{"compound": "Hf(0001)/LiNbO₃(112̄0) (lithium niobate structure)", "method": "ML-r2SCAN+rVV10 with HSE06 band edges", "electron barrier [eV]": 0.7}
{"compound": "La(001)/LaOCl(001) (matlockite structure)", "method": "ML-r2SCAN+rVV10 with HSE06 band edges", "electron barrier [eV]": 0.7}
{"compound": "Li(110)/MgAl₂O₄(001) (spinel structure)", "method": "ML-r2SCAN+rVV10 with HSE06 band edges", "electron barrier [eV]": 1.6}
{"compound": "Ni(001) on AlN(11−20) (wurtzite structure)", "method": "ML-r2SCAN+rVV10 with HSE06 band edges", "electron barrier [eV]": 3.1}
{"compound": "Cu₃Au(111)/InTaO₄(010) (wolframite structure)", "method": "ML-r2SCAN+rVV10 with HSE06 band edges", "electron barrier [eV]": 2.1}
{"compound": "W(110)/Sc₂Si₂O₇(111) (thortveitite structure)", "method": "ML-r2SCAN+rVV10 with HSE06 band edges", "electron barrier [eV]": 2.0}
{"compound": "Co(0001)/CeO₂(111) (fluorite structure)", "method": "ML-r2SCAN+rVV10 with HSE06 band edges", "electron barrier [eV]": 0.8}
{"compound": "Zr(0001)/Al₂O₃(011̄2) (corundum structure)", "method": "ML-r2SCAN+rVV10 with HSE06 band edges", "electron barrier [eV]": 3.3}